crystal & space group & method & room-temperature resistivity [uOhm cm] \\
\hline
rhombohedral Ir$_{3}$Sn$_{2}$Se$_{2}$ & R$\bar{3}$m, #166 & ML-r2SCAN meta-GGA & 80 \\
monoclinic Ni$_{8}$Si$_{2}$B & C2/m, #12 & ML-r2SCAN meta-GGA & 19.1 \\
tetragonal Sr$_{2}$Ho$_{2}$Si$_{2}$Pd$_{13}$Au$_{5}$ & P4/nmm, #129 & ML-PBEsol + SOC & 18.1 \\
tetragonal Al$_{12}$W$_{5}$N$_{13}$ & I$\bar{4}$m2, #119 & ML-r2SCAN meta-GGA & 39.4 \\